{"formula": "Ca2Ag4Mg3Al", "sg": "P-4m2", "xc": "ML-r²SCAN", "universal anisotropy factor A_U": 2.59}
{"formula": "BaRaCa2Ru4O12", "sg": "Pmc21", "xc": "ML-r²SCAN", "universal anisotropy factor A_U": 0.237}
{"formula": "PAlBi2", "sg": "R3m", "xc": "ML-r2SCAN+rVV10", "universal anisotropy factor A_U": 4.2}
{"formula": "manganese silicide Mn5Si", "sg": "Amm2, #38", "xc": "ML-r²SCAN", "universal anisotropy factor A_U": 0.73}
{"formula": "strontium rhodium copper germanide Sr2RhCuGe4", "sg": "Amm2, #38", "xc": "ML-r²SCAN", "universal anisotropy factor A_U": 0.44}
{"formula": "Y2La2Ge2Sb", "sg": "I4/mcm, #140", "xc": "ML-r2SCAN+rVV10", "universal anisotropy factor A_U": 0.59}
{"formula": "RhBaGeO6", "sg": "P-31c, #163", "xc": "ML-r²SCAN", "universal anisotropy factor A_U": 1.42}
{"formula": "intermetallic ScWZn2", "sg": "F-43m, #216", "xc": "ML-r²SCAN", "universal anisotropy factor A_U": 2.60}